Estimated by a model fitted to DFT

* Ru$_{2}$B$_{3}$(10$\bar{1}$1) [P6$_{3}$/mmc] on magnesium germanide (110) [Fm$\bar{3}$m]: surrogate r2SCAN+rVV10 (remark: this method failed a lab check: work of separation) work of separation 2.5 J/m^2
* Fm-3m La(111) on P213 RhSi(100): surrogate r2SCAN+rVV10 work of separation 3 J/m^2
* tungsten carbide (10$\bar{1}$0) [P$\bar{6}$m2] on magnesium diboride (10$\bar{1}$1) [P6/mmm]: surrogate r2SCAN+rVV10 work of separation 3.5 J/m^2
* yttrium disilicide (103) [I4$_{1}$/amd] on Pd$_{2}$Ge(10$\bar{1}$0) [P$\bar{6}$2m]: surrogate r2SCAN+rVV10 work of separation 2.6 J/m^2
* ZrMo$_{2}$(111) [Fd$\bar{3}$m] on titanium trialuminide (101) [I4/mmm]: surrogate r2SCAN+rVV10 work of separation 4.3 J/m^2
* diplatinum silicide (101) [I4/mmm] on niobium arsenide (001) [I4$_{1}$md]: surrogate r2SCAN+rVV10 work of separation 4 J/m^2
* niobium nitride (10$\bar{1}$0) [P$\bar{6}$m2] on carbon(111) [Fd$\bar{3}$m]: surrogate r2SCAN+rVV10 (remark: this method failed a lab check: work of separation) work of separation 3.6 J/m^2
* V$_{3}$S(101) [I$\bar{4}$2m] on ruthenium(0001) [P6$_{3}$/mmc]: surrogate r2SCAN+rVV10 work of separation 4.4 J/m^2
* Cu$_{3}$Al(100) [Pmmn] on beryllium(10$\bar{1}$1) [P6$_{3}$/mmc]: surrogate r2SCAN+rVV10 work of separation 3.1 J/m^2
* TmMg(110) [Pm$\bar{3}$m] on barium molybdate (101) [I4$_{1}$/a]: surrogate r2SCAN+rVV10 (remark: this method failed a lab check: work of separation) work of separation 1.2 J/m^2
* P63/mmc Ti3Al(0001) on Amm2 BaTiO3(100): surrogate r2SCAN+rVV10 (remark: this method failed a lab check: work of separation) work of separation 2.8 J/m^2
* Fm-3m YSb(100) on P-6m2 MoC(10-10): surrogate r2SCAN+rVV10 work of separation 1.7 J/m^2